# Properties predicted by machine learning for materials that may not exist (not calculations)

Task: estimate the ML-r2SCAN+rVV10 result for Fm-3m BaS(100) on C2/m AlNbO4(001) (remark: this method failed a lab check).
Answer: interfacial work of separation 0.5 J/m²

Q: What does ML-r2SCAN+rVV10 give for YB6(111) on Hf5Al3N(10-10) (remark: this method failed a lab check)?
A: The interfacial work of separation is 2.6 J/m².

Q: What does ML-r2SCAN+rVV10 give for R-3m NaYS2(0001) on P-4m2 Ga2AsP(100) [zincblende (110)] (remark: this method failed a lab check)?
A: The interfacial work of separation is 0.3 J/m².

Q: What does ML-r2SCAN+rVV10 give for Li3P(10-11) on Bi2MgO6(110) (remark: this method failed a lab check)?
A: The interfacial work of separation is 3.4 J/m².

Task: estimate the ML-r2SCAN+rVV10 result for C2/m SrBi2O4(100) on P3121 BeF2(10-11) (remark: this method failed a lab check).
Answer: interfacial work of separation 0.5 J/m²

Task: estimate the ML-r2SCAN+rVV10 result for F-43m ScNiBi(110) on Pnnm InS(010) (remark: this method failed a lab check).
Answer: interfacial work of separation 1.7 J/m²

Task: estimate the ML-r2SCAN+rVV10 result for In(101) on BaTe(100) (remark: this method failed a lab check).
Answer: interfacial work of separation 0.5 J/m²

Task: estimate the ML-r2SCAN+rVV10 result for Nb2C(100) on orthorhombic BaZrO3(001), lattice match 2 (remark: this method failed a lab check).
Answer: interfacial work of separation 2.1 J/m²